ML-r²SCAN+rVV10 gives Pd₂Cd₃Tl₄Cl₂₄ (C2/m) (calculated at 300 K) a κ_L (isotopically pure) of 0.53 W/m·K.
ML-HSE06 + SOC gives the interface of AlAsP (P content 18.75%) with In₀.₃₁₂₅Al₀.₁₈₇₅Ga₀.₅As grown on GaAs(110) (remark: this method failed a lab check) a barrier height for holes going from AlAs₀.₈₁₂₅P₀.₁₈₇₅ to In₀.₃₁₂₅Al₀.₁₈₇₅Ga₀.₅As of -0.70 eV.
ML-r²SCAN+rVV10 with HSE06 band edges predicts that NiAl(110) on GaPO4(01−12) (berlinite structure) has an E_c − E_F at the interface of 2.31 eV.
ML-r²SCAN with HSE06 band edges predicts that the Gd₃Si₅/c-BN(001) metal-semiconductor junction (remark: this method failed a lab check; 4f levels left out) has an E_c − E_F at the interface of 3.37 eV.
ML-r²SCAN gives the IrSnZrS₂O₁₀(011) surface (P1) (from the bulk band edges) an IP of 6.24 eV.
ML-HSE predicts that amorphous Si37Sc32Al23Y8 oxynitride with 6% N (remark: a learned potential made the glass) has a predicted E_g including tail states of 4.93 eV.
ML-r²SCAN gives the Sn₆Co₃In₄Mg₂Sr₉(001) surface (Pmmn) a surface energy of 0.45 J m⁻².
ML-r²SCAN predicts that a dilute Ag solute in Sn (I41/amd) has an enthalpy of dissolution of the solute from its elemental form of 0.42 eV.